Estimated by a model fitted to DFT

cubic CsAu(110) on a hexagonal InN(11-20) substrate | ML-r²SCAN+rVV10 | work of separation 0.7 J/m²
hexagonal Sc2O2S(0001) on a hexagonal Ca5P3O12F(0001) substrate | ML-r²SCAN+rVV10 | work of separation 0.7 J/m²
P4/mmm TiAl(001) on P4132 Nb3Al2C(100) | ML-r²SCAN+rVV10 | work of separation 4.3 J/m²
orthorhombic ScSi(111) on a tetragonal NbP(001) substrate | ML-r²SCAN+rVV10 | work of separation 3.5 J/m²
cubic K(110) on an orthorhombic ZrO2(110) substrate | ML-r²SCAN+rVV10 (remark: this method failed a lab check: work of separation) | work of separation 0.7 J/m²
I4/mcm Co2B(101) on P-3m1 HfTe2(0001) | ML-r²SCAN+rVV10 | work of separation 1 J/m²
tetragonal In(001) on a hexagonal Mg(10-11) substrate | ML-r²SCAN+rVV10 | work of separation 1.3 J/m²
HfO2(100) [Pca21] on an orthorhombic Ca2Ge(001) substrate | ML-r²SCAN+rVV10 | work of separation 1.3 J/m²
cubic NbC(100) on a cubic Sc4C3(100) substrate | ML-r²SCAN+rVV10 (remark: this method failed a lab check: work of separation) | work of separation 2.6 J/m²
cubic NaCl(100) on a tetragonal In2S3(001) substrate | ML-r²SCAN+rVV10 | work of separation 0.5 J/m²
hexagonal BaAg5(0001) on a cubic Ti3AlN(111) substrate | ML-r²SCAN+rVV10 | work of separation 2.7 J/m²
P63/mmc Ho(10-11) on I4/mmm MoSi2(101) | ML-r²SCAN+rVV10 | work of separation 3.6 J/m²
monoclinic MoO2(010) on a hexagonal MoSe2(0001) substrate | ML-r²SCAN+rVV10 (remark: this method failed a lab check: work of separation) | work of separation 0.3 J/m²
cubic NdPt2(100) on an orthorhombic Bi2SiO5(110) substrate | ML-r²SCAN+rVV10 (remark: this method failed a lab check: work of separation) | work of separation 2.6 J/m²
Fm-3m Ag(111) on P3121 Te(10-10) | ML-r²SCAN+rVV10 (remark: this method failed a lab check: work of separation) | work of separation 0.9 J/m²
hexagonal NiSb(10-10) on a hexagonal TiB2(0001) substrate | ML-r²SCAN+rVV10 | work of separation 3.3 J/m²
hexagonal NbSe2(0001) on a rhombohedral KNdS2(0001) substrate | ML-r²SCAN+rVV10 (remark: this method failed a lab check: work of separation) | work of separation 0.4 J/m²
cubic Au(111) on a hexagonal Ta4AlC3(0001) substrate | ML-r²SCAN+rVV10 | work of separation 3.9 J/m²
Cmm2 V2MoO8(010) on F-43m BeTe(110) | ML-r²SCAN+rVV10 | work of separation 1.2 J/m²
cubic LiAlSi(110) on a tetragonal LaCuOSe(100) substrate | ML-r²SCAN+rVV10 | work of separation 1.1 J/m²
Im-3m W(100) on Fm-3m Cu(110) | ML-r²SCAN+rVV10 | work of separation 4.3 J/m²
cubic MgAl2O4(110) on a cubic HoAuSn(110) substrate | ML-r²SCAN+rVV10 | work of separation 1.5 J/m²
P42/nmc HfO2(100) on Pm-3m BaZrO3(110) | ML-r²SCAN+rVV10 | work of separation 2 J/m²
cubic ZrRu(100) on an orthorhombic ScGe2(021) substrate | ML-r²SCAN+rVV10 | work of separation 4 J/m²
tetragonal Ir3Si(001) on a cubic Si(110) substrate | ML-r²SCAN+rVV10 (remark: this method failed a lab check: work of separation) | work of separation 5 J/m²
W(111) [Pm-3n] on an orthorhombic LaOS(110) substrate | ML-r²SCAN+rVV10 (remark: this method failed a lab check: work of separation) | work of separation 2.6 J/m²
cubic Ag(110) on an orthorhombic ZrGe2(010) substrate | ML-r²SCAN+rVV10 | work of separation 2 J/m²
P-3m1 Sb2Te(0001) on Pm-3n V3Si(111) | ML-r²SCAN+rVV10 | work of separation 2.7 J/m²
hexagonal NdGa2(0001) on a cubic LaRu2(111) substrate | ML-r²SCAN+rVV10 | work of separation 2.9 J/m²
I4/mmm In(101) on P63/mmc Mo2GaC(10-12) | ML-r²SCAN+rVV10 | work of separation 2.1 J/m²
cubic ScNi2(100) on a cubic SrPd2(100) substrate | ML-r²SCAN+rVV10 | work of separation 2.9 J/m²
cubic PdAs2(100) on a cubic InTe(110) substrate | ML-r²SCAN+rVV10 | work of separation 0.9 J/m²